ML-DFT-r2SCAN predicts that amorphous 78SiO$_{2}$·6.6La$_{2}$O$_{3}$·12.1CaO·3.3B$_{2}$O$_{3}$ (remark: a learned potential made the glass) has a static dielectric constant of 6.79. ML-DFT-r2SCAN gives a-Sc0.5Ge0.34Se0.16 (remark: a learned potential made the glass) a static dielectric constant of 18.3. ML-DFT-r2SCAN gives a-Hf0.72Al0.22Zr0.06O1.89 (remark: a learned potential made the glass) a static dielectric constant of 17.4. ML-DFT-r2SCAN predicts that amorphous Zr50Hf33Al17 oxide (remark: a learned potential made the glass) has a static dielectric constant of 19.9. ML-DFT-r2SCAN predicts that a-In0.38Sn0.34Si0.18Al0.1O1.76 (remark: a learned potential made the glass) has a static dielectric constant of 12.5. ML-DFT-r2SCAN gives a-Se0.54S0.34Ge0.08Si0.04 (remark: a learned potential made the glass) a static dielectric constant of 6.37. ML-DFT-r2SCAN gives a-Zn0.49In0.42W0.09O1.39 (remark: a learned potential made the glass) a static dielectric constant of 16.2. ML-DFT-r2SCAN gives Ta0.65B0.24C0.11 metallic glass (ρ = 2.501 g/cm³) (remark: a learned potential made the glass) a static dielectric constant of 17.3. ML-DFT-r2SCAN predicts that a-Se0.5Ca0.25S0.17Ti0.08 (remark: a learned potential made the glass) has a static dielectric constant of 15.5. ML-DFT-r2SCAN predicts that a-Ta0.71W0.15Y0.14O2.44 (remark: a learned potential made the glass) has a static dielectric constant of 17.0. ML-DFT-r2SCAN gives a-Te0.63Ti0.37O2 (remark: a learned potential made the glass) a static dielectric constant of 24.2. ML-DFT-r2SCAN gives a-Se0.35As0.33Si0.32 (remark: a learned potential made the glass) a static dielectric constant of 8.7. ML-DFT-r2SCAN gives amorphous hafnium silicon lanthanum oxynitride (La/(Hf+Si+La) = 0.17, Si/(Hf+Si+La) = 0.16, N/(N+O) = 0.2) (remark: a learned potential made the glass) a static dielectric constant of 19.3. ML-DFT-r2SCAN gives amorphous magnesium calcium oxynitride (Ca/(Mg+Ca) = 0.06, N/(N+O) = 0.24) (remark: a learned potential made the glass) a static dielectric constant of 11.1. ML-DFT-r2SCAN predicts that amorphous Al84Sr16 oxide (remark: a learned potential made the glass) has a static dielectric constant of 9.0. ML-DFT-r2SCAN gives a-Hf0.85Te0.1Al0.05O1.98 (remark: a learned potential made the glass) a static dielectric constant of 18.4. ML-DFT-r2SCAN predicts that a-Bi0.68Nb0.32O1.82 (remark: a learned potential made the glass) has a static dielectric constant of 29.2. ML-DFT-r2SCAN gives a-Si0.78Y0.11Al0.11O1.89 (remark: a learned potential made the glass) a static dielectric constant of 5.26. ML-DFT-r2SCAN gives amorphous lutetium aluminum boron oxynitride (Al/(Lu+Al+B) = 0.46, B/(Lu+Al+B) = 0.08, N/(N+O) = 0.39) (remark: a learned potential made the glass) a static dielectric constant of 13.1. ML-DFT-r2SCAN predicts that amorphous silicon zinc aluminum oxynitride (Zn/(Si+Zn+Al) = 0.32, Al/(Si+Zn+Al) = 0.15, N/(N+O) = 0.06) (remark: a learned potential made the glass) has a static dielectric constant of 6.87. ML-DFT-r2SCAN gives a-B0.76Al0.24Ox (remark: a learned potential made the glass) a static dielectric constant of 4.21. ML-DFT-r2SCAN gives amorphous Nb95Sr5 oxynitride with 35% N (remark: a learned potential made the glass) a static dielectric constant of 30.1. ML-DFT-r2SCAN gives a-Si0.93P0.07O2.04 (remark: a learned potential made the glass) a static dielectric constant of 3.83. ML-DFT-r2SCAN gives amorphous In73Sb20Ge7 oxide (remark: a learned potential made the glass) a static dielectric constant of 15.4.